Surrogate-model predictions

Task: estimate the estimated HSE06 result for the Fe_Sr substitutional defect as a nearest neighbour of a vacancy left by a missing Sr atom in tetragonal SrTiO3 (I4/mcm).
Answer: association energy for Fe_Sr(+1) + v_Sr(0) + h⁺ → Fe_Sr–v_Sr(+2) 0.35 eV

Task: estimate the estimated HSE06 result for Ge on Ga's site next to Si on Ga's site in InGaZnO4 (P2/m) (an ordered alloy).
Answer: pair binding energy (Ge_Ga(+1) + Si_Ga(+1) → Ge_Ga–Si_Ga(+2)) -0.3 eV

Task: estimate the ML-predicted HSE06 result for Cl on As's site next to interstitial H in zinc-blende AlAs.
Answer: binding energy for E_F pinned at mid-gap 1.6 eV

Q: What does ML-HSE06 give for a nearest-neighbor pair of a nickel atom at an interstitial site and an extra, interstitial lithium atom in hexagonal La2O3 (P-3m1)?
A: The binding energy (positive if they attract) (Li_i(-1) + Ni_i(-2) → Li_i–Ni_i(-3)) is 0.19 eV.